Please note that all values here are machine-learned estimates of the indicated method's results, not actual calculations or measurements. Some random noise has been added.

Note on a substitutional magnesium atom at the junction of NiGa (CsCl type) and Si(001) (remark: an idealized interface): segregation energy (energy change on moving the dopant from inside the semiconductor to its most stable interface site) with surrogate r2SCAN is about -3.5 eV.
Here the segregation energy per atom (most stable interface position minus a position inside the semiconductor) for NiSi₂ on Si(110) with zinc substituting for Si at the interface (remark: an idealized interface) is given by surrogate r2SCAN as -2.4 eV.
We consider substitutional selenium placed at the Nb₃Ge-on-Si(001) interface (remark: an idealized interface), for which the surrogate r2SCAN interface segregation energy (lowest-energy interface site minus semiconductor bulk site) is -1.9 eV.
Evaluating the interface segregation energy for one aluminum atom in an interstitial position where Er meets Si(111) (remark: an idealized interface) with surrogate r2SCAN gives about -3.27 eV.
For one platinum atom in an interstitial position in the interfacial region of Ga₂O₃/Si₃Ge(001) (remark: an idealized interface; a learned potential made the glass), the surrogate r2SCAN segregation energy (negative when the best interface site is more stable than a site inside the semiconductor) is -0.3 eV.
For the segregation energy (energy change on moving the dopant from inside the semiconductor to its most stable interface site) of an interstitial chlorine atom at the interface between HfMo₂ (relaxed from COD 1522747) and Si(001) (remark: an idealized interface), surrogate r2SCAN yields -4.50 eV.
The best-site segregation energy for the Fe_i defect at the buried interface of NiGe-covered Si(001) (remark: an idealized interface), according to surrogate r2SCAN, is -2.8 eV.
Property: segregation energy per dopant atom; system: the Zn_i defect at the interface that Si(111) forms with TiPt₃ (remark: an idealized interface); surrogate r2SCAN value: about -2.3 eV.
According to surrogate r2SCAN, the dopant segregation energy (best interface site relative to the semiconductor interior, negative if the interface is preferred) for the RuO₂/Si(001) interface with interstitial scandium (remark: an idealized interface) equals -3.84 eV.
The surrogate r2SCAN data give the bulk-to-interface segregation energy for a single gallium atom replacing Si in the interfacial region of Hf/SiGe(001) (remark: an idealized interface) as about -0.9 eV.
For the interface segregation energy for one copper atom in an interstitial position at the boundary between Si(001) and a film of Os (remark: an idealized interface), the surrogate r2SCAN value is -1.7 eV.
The entry for Ni₂Ge on Si(110) with carbon on the Si sublattice at the interface (remark: an idealized interface) records the surrogate r2SCAN segregation energy (minimum dopant energy over interface sites minus its energy within the semiconductor) as -0.15 eV.
With surrogate r2SCAN, the segregation energy per atom (most stable interface position minus a position inside the semiconductor) for the Ti_i defect at the buried interface of In₀.₈Nb₀.₂O₁.₇-covered Si(001) (remark: an idealized interface; a learned potential made the glass) is -2.04 eV.
